Machine-learning estimates, not calculations

I-4 Zr3Te(110) on Fd-3m Mg2GeO4(110) by ML-predicted r²SCAN+rVV10 (remark: this method failed a lab check: work of separation) -> work of separation 3.08 J/m²
P3121 GeO2(10-11) on Cmce Ta3I7(001) by ML-predicted r²SCAN+rVV10 -> work of separation 0.22 J/m²
hexagonal Ru7B3(10-10)/cubic Rb2TeCl6(100) stack by ML-predicted r²SCAN+rVV10 (remark: this method failed a lab check: work of separation) -> work of separation 0.64 J/m²
cubic V3Sn(100)/hexagonal Tb(10-11) stack by ML-predicted r²SCAN+rVV10 -> work of separation 2.94 J/m²
Ag(111)–V-terminated SrVO3(001) interface by ML-predicted r²SCAN+rVV10 (remark: this method has passed no lab check, and failed one on pairs that react) -> work of separation 0.95 J/m²
Pm-3n V3Sb(100) on Pnma LaBO3(101) by ML-predicted r²SCAN+rVV10 (remark: this method failed a lab check: work of separation) -> work of separation 1.51 J/m²
orthorhombic Ba2ZnAs2(110)/orthorhombic Cu2HgSiS4(010) stack by ML-predicted r²SCAN+rVV10 -> work of separation 0.7 J/m²
Ni(111) on ZrSi2(001) (C49 structure) by ML-predicted r²SCAN+rVV10 (remark: this method has passed no lab check, and failed one on pairs that react) -> work of separation 3.97 J/m²
cubic ThRh3(111)/cubic NdS(100) stack by ML-predicted r²SCAN+rVV10 -> work of separation 2.18 J/m²
cubic Rh(110)/hexagonal Ti(10-11) stack by ML-predicted r²SCAN+rVV10 -> work of separation 6.21 J/m²
Ti(0001)–AlF3(11−20) interface by ML-predicted r²SCAN+rVV10 (remark: this method failed a lab check: a work of adhesion's change between two substrates) -> work of separation 1.38 J/m²
Pm-3m TaIr3(100) on Fm-3m ZrB12(100) by ML-predicted r²SCAN+rVV10 -> work of separation 5.55 J/m²
cubic LuMg(100)/cubic HfB12(111) stack by ML-predicted r²SCAN+rVV10 -> work of separation 4.91 J/m²
cubic Li2Se(111)/cubic AlSb(111)B stack by ML-predicted r²SCAN+rVV10 -> work of separation 0.63 J/m²
orthorhombic In4Se3(010)/tetragonal Cu2CdGeSe4(001) stack by ML-predicted r²SCAN+rVV10 -> work of separation 0.33 J/m²
Fdd2 Ag2O3(110) on P42/mnm TiO2(110) by ML-predicted r²SCAN+rVV10 -> work of separation 1.24 J/m²